Surrogate-model predictions

Q: What does ML-predicted r2SCAN+rVV10 give for Ca(111) on IrO2(110) (rutile structure) (remark: this method has passed no lab check, and failed one on pairs that react)?
A: The ideal work of separation (W_sep) is 4.5 J/m².

Task: estimate the ML-predicted r2SCAN+rVV10 result for bcc sodium (110) deposited on WC-type zirconium monotelluride (10-11).
Answer: separation work 0.8 J/m²

Task: estimate the ML-predicted r2SCAN+rVV10 result for tetragonal Pd4Se (001) deposited on bcc chromium (100).
Answer: separation work 3.9 J/m²

Task: estimate the ML-predicted r2SCAN+rVV10 result for L12 HfIr3 (100) deposited on L12 trinickel silicide (100).
Answer: separation work 5.5 J/m²

Q: What does ML-predicted r2SCAN+rVV10 give for tetragonal CoPt (100) deposited on orthorhombic indium oxyfluoride (100) (remark: this method failed a lab check: work of separation)?
A: The separation work is 1.6 J/m².

Q: What does ML-predicted r2SCAN+rVV10 give for B2 VTc (111) deposited on monoclinic ScAl3N4 (010) [wurtzite (11-20)] (remark: this method failed a lab check: work of separation)?
A: The separation work is 2.9 J/m².

Q: What does ML-predicted r2SCAN+rVV10 give for fcc lead (100) deposited on tetragonal strontium disulfide (112) (remark: this method failed a lab check: work of separation)?
A: The separation work is 0.6 J/m².

Q: What does ML-predicted r2SCAN+rVV10 give for α-Pt2Si (112) deposited on tetragonal lanthanum oxybromide (001) (remark: this method failed a lab check: work of separation)?
A: The separation work is 0.3 J/m².

Q: What does ML-predicted r2SCAN+rVV10 give for tetragonal titanium aluminide (101) deposited on trigonal BaMg2P2 (0001) (remark: this method failed a lab check: work of separation)?
A: The separation work is 1.4 J/m².

Q: What does ML-predicted r2SCAN+rVV10 give for the platinum (001)–Si-terminated lanthanum oxyorthosilicate (010) interface (remark: this method failed a lab check: a work of adhesion's change between two substrates)?
A: The ideal work of separation (W_sep) is 0.9 J/m².

Q: What does ML-predicted r2SCAN+rVV10 give for P-6m2 MoC(10-10) on Fm-3m HgF2(110) (remark: this method failed a lab check: work of separation)?
A: The separation work is 1.5 J/m².

Q: What does ML-predicted r2SCAN+rVV10 give for tetragonal tin dioxide (110) deposited on orthorhombic barium hydride (001)?
A: The separation work is 1.5 J/m².

Q: What does ML-predicted r2SCAN+rVV10 give for rhombohedral bismuth (0001) deposited on 4H silicon carbide (10-10) (remark: this method failed a lab check: work of separation)?
A: The separation work is 1.2 J/m².

Q: What does ML-predicted r2SCAN+rVV10 give for fcc cobalt (111) deposited on hexagonal palladium silicide (10-10)?
A: The separation work is 3.6 J/m².

Q: What does ML-predicted r2SCAN+rVV10 give for pyrochlore bismuth iridate (111) deposited on rhombohedral barium hexafluorotitanate (11-20) (remark: this method failed a lab check: work of separation)?
A: The separation work is 0.9 J/m².

Task: estimate the ML-predicted r2SCAN+rVV10 result for P63/mmc Cd(0001) on C2/m ZnV2O6(001) (remark: this method failed a lab check: work of separation).
Answer: separation work 0.4 J/m²